At the ML-r2SCAN+rVV10 with HSE06 band edges level, Fm-3m Ag(111) on P21/c La2SiO5(010) (remark: this method failed a lab check) shows an electron Schottky barrier of 2.79 eV.
According to ML-r2SCAN+rVV10 with HSE06 band edges, a cubic Nb₃Al₂C(100)/rhombohedral SbI₃(10-11) stack (remark: this method failed a lab check) has an electron Schottky barrier of 0.71 eV.
At the ML-r2SCAN+rVV10 with HSE06 band edges level, P63/mmc Ti(0001) on R-3m Bi2Te3(0001) (remark: this method failed a lab check) shows an electron Schottky barrier of -0.65 eV.
According to ML-r2SCAN+rVV10 with HSE06 band edges, a cubic CoSi₂(110)/cubic LiCl(100) stack (remark: this method failed a lab check) has an electron Schottky barrier of 4.36 eV.
According to ML-r2SCAN+rVV10 with HSE06 band edges, an orthorhombic Zr₂Se(100)/cubic PbS(100) stack (remark: this method failed a lab check) has an electron Schottky barrier of -0.11 eV.
According to ML-r2SCAN+rVV10 with HSE06 band edges, Pm-3m LuMg(111) on I-43d Bi4Si3O12(100) (remark: this method failed a lab check) has an electron Schottky barrier of 1.70 eV.
At the ML-r2SCAN+rVV10 with HSE06 band edges level, a TiSi₂(010) [Cmcm]/perovskite YScO₃(001) stack (remark: this method failed a lab check) shows an electron Schottky barrier of 2.42 eV.
At the ML-r2SCAN+rVV10 with HSE06 band edges level, Fm-3m Ir(110) on P-4m2 HgCdTe2(001) [zincblende (100)] (remark: this method failed a lab check) shows an electron Schottky barrier of -0.26 eV.
At the ML-r2SCAN+rVV10 with HSE06 band edges level, a tetragonal Ti₅Te₄(110)/tetragonal InGaAs₂(001) [zincblende (100)] stack (remark: this method failed a lab check) shows an electron Schottky barrier of 0.15 eV.
At the ML-r2SCAN+rVV10 with HSE06 band edges level, a cubic ZrC(100)/anti-bixbyite Mg₃P₂(110) stack (remark: this method failed a lab check) shows an electron Schottky barrier of 0.72 eV.
According to ML-r2SCAN+rVV10 with HSE06 band edges, Fm-3m Ag(100) on F-43m AlP(110) (remark: this method failed a lab check) has an electron Schottky barrier of 0.85 eV.
At the ML-r2SCAN+rVV10 with HSE06 band edges level, a bcc Nb(100)/tetragonal BaSrTi₂O₆(110) [perovskite (100)] stack (remark: this method failed a lab check) shows an electron Schottky barrier of 0.22 eV.